Estimates for ideal, clean interfaces

## Sn (110) deposited on Al (111)
ML-estimated r2SCAN+rVV10 results
separation work: 1.32 J/m2

## LaPb3 (110) deposited on cubic HfO2 (110)
ML-estimated r2SCAN+rVV10 results
remark: this method failed a lab check: work of separation
separation work: 1.51 J/m2

## In (001) deposited on Cu3VS4 (110)
ML-estimated r2SCAN+rVV10 results
remark: this method failed a lab check: work of separation
separation work: 0.93 J/m2

## SrS (100) deposited on FeSi (100)
ML-estimated r2SCAN+rVV10 results
separation work: 1.67 J/m2

## NiSi (001) deposited on Mo (100)
ML-estimated r2SCAN+rVV10 results
separation work: 4.75 J/m2

## RuSe2 (100) deposited on Tl2O (0001)
ML-estimated r2SCAN+rVV10 results
separation work: 0.52 J/m2

## FePt (101) deposited on LaCd (100)
ML-estimated r2SCAN+rVV10 results
separation work: 3.33 J/m2

## InSiTe3 (0001) deposited on ZrS2 (0001)
ML-estimated r2SCAN+rVV10 results
separation work: 0.24 J/m2

## Pnma Ir2Si(100) on R3m BaTiO3(11-20)
ML-estimated r2SCAN+rVV10 results
remark: this method failed a lab check: work of separation
separation work: 1.37 J/m2

## TaC (100) deposited on KZnF3 (110)
ML-estimated r2SCAN+rVV10 results
remark: this method failed a lab check: work of separation
separation work: 0.82 J/m2

## Ag (111) on HfSi2 (101)
ML-estimated r2SCAN+rVV10 results
remark: this method has passed no lab check, and failed one on pairs that react
ideal work of separation (W_sep): 2.05 J/m2

## YGe3 (010) deposited on GaP (110)
ML-estimated r2SCAN+rVV10 results
remark: this method failed a lab check: work of separation
separation work: 1.69 J/m2